Estimated by a model fitted to DFT

ML-predicted r2SCAN+rVV10 predicts that Pm3̄m ZrRh₃(100)/P6₃/mmc V₂GaC(0001) has an ideal work of separation of 5.6 J/m².
ML-predicted r2SCAN+rVV10 predicts that P2₁/c Ag₂SiS₃(001)/F4̄3m BAs(100) has an ideal work of separation of 0.94 J/m².
ML-predicted r2SCAN+rVV10 gives I4/mcm Hf₂Ge(112)/F4̄3m CuCl(110) (remark: this method failed a lab check: work of separation) an ideal work of separation of 2.43 J/m².
ML-predicted r2SCAN+rVV10 gives Fm3̄m ThSe(100)/Pm3̄m HoTl(100) an ideal work of separation of 1.55 J/m².
ML-predicted r2SCAN+rVV10 gives P63/mcm Zr5Ge3(0001) on Cmcm NiB(111) an ideal work of separation of 3 J/m².
ML-predicted r2SCAN+rVV10 predicts that P6₃/mmc ZrNi₃(101̄0)/P6₃/mmc V₂AlC(0001) has an ideal work of separation of 5.35 J/m².
ML-predicted r2SCAN+rVV10 gives Pm-3m HoTl(100) on I-4 Zr3Te(100) an ideal work of separation of 2.64 J/m².
ML-predicted r2SCAN+rVV10 predicts that I4₁/amd Sn(110)/Fm3̄m GeTe(111) (remark: this method failed a lab check: work of separation) has an ideal work of separation of 0.68 J/m².
ML-predicted r2SCAN+rVV10 predicts that P63/mmc AuSn(0001) on I4/m Ti5Te4(100) has an ideal work of separation of 1.18 J/m².
ML-predicted r2SCAN+rVV10 gives Pm3̄m NbRh₃(100)/P3̄m1 SiTe₂(0001) an ideal work of separation of 2.81 J/m².
ML-predicted r2SCAN+rVV10 gives Im3̄m Ta(100)/P4₂/mnm GeO₂(110) (remark: this method failed a lab check: work of separation) an ideal work of separation of 2.55 J/m².
ML-predicted r2SCAN+rVV10 predicts that P6/mmm CoSn(101̄0)/Fm3̄m Cu(111) has an ideal work of separation of 2.73 J/m².
ML-predicted r2SCAN+rVV10 predicts that P6₃/mmc NbSe₂(0001)/R3̄m Ge₄As₂Te₇(0001) (remark: this method failed a lab check: work of separation) has an ideal work of separation of 0.35 J/m².
ML-predicted r2SCAN+rVV10 predicts that I4̄2m Ag₂ZnSnS₄(103)/Pnma Sr₂Sn(100) has an ideal work of separation of 1.92 J/m².
ML-predicted r2SCAN+rVV10 gives Fm3̄m YH₂(110)/I4₁/a BaWO₄(101) (remark: this method failed a lab check: work of separation) an ideal work of separation of 1.12 J/m².
ML-predicted r2SCAN+rVV10 predicts that P4/mbm Mo₃B₂(100)/Pm3̄m HoMg(110) has an ideal work of separation of 3.56 J/m².
ML-predicted r2SCAN+rVV10 gives P6̄m2 LiPd(101̄0)/Fm3̄m LaH₂(111) an ideal work of separation of 2.46 J/m².
ML-predicted r2SCAN+rVV10 predicts that I4/mmm Ba₂ZnN₂(110)/Fd3̄m Ge(100) has an ideal work of separation of 1.25 J/m².
ML-predicted r2SCAN+rVV10 predicts that the YF₃(010) (β-YF3 structure)–Pd(001) interface (remark: this method failed a lab check: a work of adhesion's change between two substrates) has an ideal work of separation of 0.51 J/m².
ML-predicted r2SCAN+rVV10 gives Fm-3m NaF(100) on P42/mnm MgH2(101) an ideal work of separation of 0.35 J/m².
ML-predicted r2SCAN+rVV10 predicts that I41/a SrMoO4(001) on I-4 ZnGa2Se4(100) has an ideal work of separation of 0.27 J/m².
ML-predicted r2SCAN+rVV10 gives I4mm Pb₂ZrTiO₆(110) [perovskite (100)]/I4/mmm SnF₄(001) an ideal work of separation of 0.75 J/m².
ML-predicted r2SCAN+rVV10 predicts that P42/mnm RuO2(101) on P21 Te2O5(001) (remark: this method failed a lab check: work of separation) has an ideal work of separation of 1.31 J/m².
ML-predicted r2SCAN+rVV10 predicts that Pm-3m AuZn(100) on C2/m In2Si2O7(010) (remark: this method failed a lab check: work of separation) has an ideal work of separation of 2.14 J/m².